Rough figures, taken from calculations and perturbed at random.

With the approximate r2SCAN functional, the unrelaxed work of adhesion for crystalline HfNbC$_{2}$ in contact with a-HfO$_{2}$, with 2 interfacial O atoms per nm² (remark: a learned potential made the glass) works out to 3.6 J m-2.
Modelling Zn$_{x}$Cd$_{1-x}$Se (x = 0.375)/MgSe, pseudomorphic on InP(001) with approximate HSE06 + SOC, one finds that the conduction-band offset (MgSe minus Zn$_{0.375}$Cd$_{0.625}$Se) is 1.23 eV.
The approximate r2SCAN segregation energy per defect for the Ru (10-15) grain boundary (structure 2) with O at interstitial site 3 is about -2.76 eV.
For K on Sn's site next to N on O's site in α-SnO (P4/nmm), the binding energy (neutral defects, positive means attraction) expected from approximate HSE06 is about -0.9 eV.
Estimated metastable charge-state transition level (−1/−2) referenced to the VBM for the complex formed by substitutional Mg and substitutional Mg (MgC–MgC) in cubic diamond (carbon) (approximate r2SCAN): -0.34 eV.
If approximate r2SCAN+rVV10 is used for the 1T-TaS$_{2}$/1L Sb$_{2}$Te$_{3}$ junction, the resulting rigid work of separation is about 0.1 J m-2.
Property: partition energy in AlAs relative to GaAs; system: Te in place of As at the interface of AlAs on GaAs(001) (1.56×10¹⁴ per cm²); approximate HSE06 value: 0.0 eV.
The approximate r2SCAN with HSE06 band edges data give the hole Schottky barrier for WB2 on Ge(001) (remark: this method failed its lab check) as 0.8 eV.
Here the GB segregation energy at the energetically preferred site for a solid solution of carbon in copper at a temperature of 700 K is given by approximate r2SCAN as -1.1 eV.
Question: For Mg_Al, Mg_Ga or Mg_In at the In$_{0.5}$Al$_{0.5}$P/In$_{0.5}$Ga$_{0.5}$P(001) interface (1.55×10¹⁴ per cm²), what is the ΔE$_{seg}$ (In$_{0.5}$Ga$_{0.5}$P bulk → interface) in approximate r2SCAN? Answer: 0.0 eV.
The predicted dopant energy in bulk Si relative to bulk Si$_{0.75}$Ge$_{0.25}$ for Bi in place of Ge or Si at the interface of Si on Si0.75Ge0.25(001) (1.66×10¹⁴ per cm²) (remark: the alloy is an ordered stand-in), using approximate HSE06, is about 0.0 eV.
Within approximate r2SCAN, the activation energy of the diffusion coefficient for the Re–vacancy pair moving on the Ir sublattice in fcc iridium comes to about 4.6 eV.
Question: For sulfur substituted for arsenic at the interface of Al$_{0.25}$Ga$_{0.75}$As grown on GaAs(001) (1.56×10¹⁴ per cm²), what is the energy difference ΔE when replacing As in the fourth GaAs atomic layer, measured from the main interface site in approximate r2SCAN? Answer: about 0.12 eV.
The approximate HSE06 functional places the metastable charge-state transition level (−1/−2) under the CBM for the complex formed by an O interstitial defect and Si on the C site (O$_\text{i}$–Si$_\text{C}$) in 4H-carborundum at about 0.93 eV.
With approximate PBE0, the metastable acceptor ionization energy (0/−1) for the complex formed by Y at the Al position and Li at the Al position (YAl–LiAl) in wurtzite aluminium nitride (#186) is 2.0 eV.
The approximate r2SCAN functional places the segregation energy per defect for a Σ11(113) grain boundary in iridium with nitrogen occupying interstitial position 3 at -1.08 eV.
The approximate r2SCAN+rVV10 with HSE06 band edges result for the valence-band offset (Bi$_{2}$Te$_{3}$ minus GaSe) of GaSe on Bi2Te3 (remark: this method failed a lab check: barrier for holes) is 0.7 eV.
